Estimates for ideal, clean interfaces

Q: What does ML-predicted r2SCAN+rVV10 give for Im-3m Fe(111) on C2/m AlNbO4(001) (remark: this method failed a lab check: work of separation)?
A: The work per unit area to separate the interface into two free surfaces is 1.22 J m-2.

Task: estimate the ML-predicted r2SCAN+rVV10 result for the ditungsten boride (211)/zirconium silicon selenide (001) interface.
Answer: work per unit area to separate the interface into two free surfaces 1.54 J m-2

Q: What does ML-predicted r2SCAN+rVV10 give for the Ti5Te4 (110)/indium (101) interface?
A: The work per unit area to separate the interface into two free surfaces is 0.7 J m-2.

Task: estimate the ML-predicted r2SCAN+rVV10 result for the vanadium diboride (10-11)/6H silicon carbide (10-10) interface (remark: this method failed a lab check: work of separation).
Answer: work per unit area to separate the interface into two free surfaces 3 J m-2